Neural-network predictions for materials that may not exist

With ML-r2SCAN+rVV10 with HSE06 band edges, we obtain for a S-on-As substitution in MgBa2As2 in Cmc21, No. 36 (remark: further charges may be stable) a transition level above valence band (+1/0) of 1.47 eV.

Calculations on Cu6WSiSe8 in F-43m with ML-r2SCAN+rVV10 yield an electron effective mass of 0.66 electron masses.

Calculations on the (001) facet of Cu2Sc6O in C2/m, No. 12 with ML-r²SCAN yield a surface energy of 1.44 J/m².

With ML-r2SCAN+rVV10, we obtain for W as a dilute alloying solute in Bi in R-3m, No. 166 a heat of solution from its element of 3.96 eV.

Calculations on a N-on-O substitution in Ba2YC2O6F3 in Pbcn, No. 60 with ML-DD-RSH-CAM (remark: further charges may be stable) yield a transition level above valence band (0/-1) of 5.14 eV.

With ML-r²SCAN, we obtain for Fe2TaCu in P3m1 a shear modulus of 73 GPa.

Calculations on Fe4Sm2Ba2O11 in Cmmm, No. 65 with ML-r²SCAN (remark: without LO-TO splitting) yield a highest zone-center phonon of 696 cm⁻¹.

Calculations on Cu3O4 in C2/m, No. 12 with ML-r²SCAN yield a plasma frequency of 1.91 eV.

Calculations on AlAu6Ta2 in P3221, No. 154 with ML-r2SCAN, quasi-harmonic to first order yield a mean linear thermal expansion at 300 K by r2SCAN of 12.3 10⁻⁶/K.

With ML-r²SCAN, we obtain for InP(001) with a Sb overlayer an interface energy of 0.56 J/m².

With ML-r²SCAN, we obtain for TaGa4 in I4/m a plasma frequency of 4.44 eV.

With ML-r2SCANh, we obtain for Sn4CrCa23O32 in P2/m, No. 10 a formation energy of -2.90 eV per atom.

Calculations on the NaSnPO3F(OH) bilayer with ML-r2SCAN+rVV10 (remark: this method failed a lab check) yield a work of separation of 0.565 J/m².

With an ML model of a dielectric-dependent hybrid + SOC, we obtain for the junction between LaGaO3 and CaHfO3 on a (001) CaTiO3 substrate (remark: this method failed a lab check) an electron barrier from the first layer into the second of 0.64 eV.

Calculations on a Be antisite on the Cu site in CuBeSH in P21, No. 4 with ML-HSE (remark: further charges may be stable) yield a transition level above valence band (+1/0) of 2.42 eV.

Calculations on Lu2GeO5 in Cmcm, No. 63 with ML-HSE yield a formation energy of -2.94 eV per atom.